These calculated values have been blurred a little, so none is exact.

If approximate HSE06 + SOC is used for Si0.15625Ge0.84375/Si0.28125Ge0.71875 on Si0.28125Ge0.71875(110), the resulting electron barrier from the first layer into the second is -0.14 eV.
For the ZnTe0.6875Se0.3125/Hg0.375Zn0.25Cd0.375S0.75Te0.25 heterojunction on ZnSe0.3125Te0.6875(001), the electron barrier from the first layer into the second at the approximate HSE06 + SOC level of theory is -1.28 eV.
With exchange and correlation described by approximate dielectric-dependent hybrid + SOC, the electron barrier from the first layer into the second for LaInO3/LaScO3 on LaScO3(001) (remark: this method failed a lab check: barrier for electrons) is about 1.1 eV.
[approximate dielectric-dependent hybrid + SOC] The electron barrier from the first layer into the second for the β-Al1.25In0.25Ga0.5O3/β-AlGa0.75In0.25O3 heterojunction on β-AlIn0.25Ga0.75O3(−201) is -0.1 eV.
